Machine-learning estimates for known or invented materials (not first-principles results):

1. ordered LuAs₀.₅P₀.₅ (I4̄2d, tetragonal): ML-DFT (r2SCAN) size of hydrostatic d 0.04 pC/N
2. Pt₂Cu₈AlAu₁₃ (P3, trigonal): ML-DFT (r2SCAN) Young's modulus 88 GPa
3. ScCr₂InGe₂O₁₀ (P1̄, triclinic): ML-DFT (r2SCAN) cohesive energy 5.42 eV/atom
4. tetragonal HfH₂(112)/TiSi₂(021) (Cmcm) interface: ML-r²SCAN+rVV10 contact potential -1.67 eV
5. Ba₂Zn₃GaBi₄ (P4̄m2, tetragonal): ML-r²SCAN+rVV10 mean interband ε2 from 800 to 2500 nm 16.6
6. Mn₂Ru₄N (C2, monoclinic): ML-DFT (r2SCAN) elastic constant (C33) 408 GPa
7. Hf₈ZnCo₇Ge₈ (P4/mmm, tetragonal): ML-DFT (r2SCAN) universal anisotropy index 0.211
8. InYIrGa (Amm2, orthorhombic): ML-DFT (r2SCAN) highest plasma frequency 4.93 eV